Calculated results with some random noise added

| crystal | space group | case | functional | remark | result |
|---|---|---|---|---|---|
| monoclinic HfO2 | - | C on O's site next to interstitial Li | approximate HSE06 | at or just beyond a band edge in HSE06 | E(-1/-3) − E_VBM 5.92 eV |
| monoclinic ZrO2 | P21/c | Si on Zr's site next to a vacancy of O | approximate HSE06 | - | location of ε(+2/0) above the valence band edge 4.32 eV |
| wurtzite AlN | P63mc | Ca on Al's site next to Zr on Al's site | approximate HSE06 | - | transition level for +1/0 relative to the VBM 0.41 eV |